| Crystal | Symmetry | Case | Theory | Remark | Result |
|---|---|---|---|---|---|
| sodium protactinium oxide (NaPaO3) | R-3, No. 148 | O interstitial | an ML model of the study of a defect (r²SCAN, against HSE06's band edges) | further charges may be stable | E_f(defect) at EF = (EV + EC)/2 for the most favorable chemical potentials 1.32 eV |
| cobalt gold oxide (CoAuO2) | P63/mmc, No. 194 | (10-12) surface | ML-DFT (r2SCAN) | - | surface energy γ 1.53 J/m² |
| amorphous Zr0.4Pu0.6O2/GaN insulator-semiconductor interface | - | - | ML-r²SCAN with hybrid band edges | a learned potential made the glass; this method failed a lab check | conduction band offset (insulator relative to the semiconductor) 1.13 eV |
| Hf2N2S | P-3m1, No. 164 | - | ML-hybrid DFT (HSE06) | - | high-frequency relative permittivity 7.53 |
| non-crystalline Te-Ge-Si-Sn (21 at.% Ge, 15 at.% Si and 13 at.% Sn, balance Te) | - | - | ML-DFT (r2SCAN) | a learned potential made the glass | static dielectric constant 27.0 |
| NaCrSi2Bi4Te12 | P-1, No. 2 | interstitial Si diffusion, ion charge: 2, path: the easiest | ML-r²SCAN+rVV10 on a learned potential's paths | - | barrier height for migration 0.74 eV |
| ZnScON | Pca21, No. 29 | N vacancy | ML-r²SCAN with HSE06 band edges | further charges may be stable | trap level Et − Ev (+1/0) 2.96 eV |
| a-Zr-Al (37 at.% Al, balance Zr) | - | - | ML-r²SCAN with HSE06's shift | a learned potential made the glass; this method failed a lab check | predicted optical gap E_opt from Tauc extrapolation 2.74 eV |
| Mg2SiO4 (magnesium orthosilicate) | Cmc21, No. 36 | Sb-for-Mg substitution, in the growth regime where the defect forms most readily | ML-r²SCAN with HSE06 band edges | further charges may be stable | formation energy with the Fermi level at midgap 2.76 eV |
| MgZr(GaO3)2 | R-3, No. 148 | neutral O vacancy, in the oxygen-rich limit | ML-DFT (r2SCAN) | - | formation enthalpy 5.45 eV |
| non-crystalline niobium titanium hafnium oxide (Ti/(Nb+Ti+Hf) = 0.32, Hf/(Nb+Ti+Hf) = 0.06) | - | - | ML-r²SCAN with HSE06's shift | a learned potential made the glass; this method failed a lab check | predicted optical gap E_opt from Tauc extrapolation 4.12 eV |
| titanium silicide (Ti3Si) | P42/n, No. 86 | (111) surface | ML-r²SCAN+rVV10 | - | surface energy γ 2.39 J/m² |
| K3Lu5In3Ni3O18 | P1, No. 1 | - | ML-HSE06+D3 | - | formation energy from the elements -2.29 eV atom⁻¹ |
| Zn2AlPN4 | Pmn21 | (110) surface, from the bulk band edges | ML-DFT (r2SCAN) | - | ionisation energy 5.47 eV |
| Na4CaY2HfTe8 | P-1 | - | ML-hybrid DFT (HSE06) | - | high-frequency relative permittivity 6.72 |
| non-crystalline IGTO (Sn:Ga:In = 46:28:26) | - | - | ML-r²SCAN+rVV10 | a learned potential made the glass | Young's modulus 123 GPa |
| zinc hafnium titanium oxide (Zn16Hf7TiO32) | C2/m, No. 12 | - | ML-DFT (r2SCAN) | - | electron effective mass m* 0.90 m_e |
| orthorhombic CaZrO3(010)/monoclinic TaON(11-1) junction | - | - | ML-r²SCAN+rVV10 | this method failed a lab check | interfacial work of separation 2.12 J/m² |
| monolayer MoS2 on Tl(10-10) | - | - | ML-r²SCAN+rVV10 with HSE06 band edges | this method failed a lab check | Ec − EF at the interface 0.24 eV |
| non-crystalline Te-As-Ge (24 at.% As and 10 at.% Ge, balance Te) | - | - | ML-r²SCAN+D3 | a learned potential made the glass | energy of formation (E_form) 0.10 eV atom⁻¹ |
| Fe4Cu3Ru2O13 | P-31m | - | ML-r²SCAN+U | - | electron effective mass m* 2.9 m_e |
| Y2O2Te (yttrium oxytelluride) | I4/mmm, No. 139 | (001) surface | ML-DFT (r2SCAN) | - | ionisation energy 6.20 eV |
| Sr-terminated orthorhombic perovskite-structured SrSnO3(010) with a Bi(0001) overlayer | - | - | ML-r²SCAN+rVV10 with HSE06 band edges | - | Ec − EF at the interface 1.27 eV |
| Zn3B2P2S11 | Cc, No. 9 | - | ML-hybrid DFT (HSE06) | - | high-frequency relative permittivity 5.13 |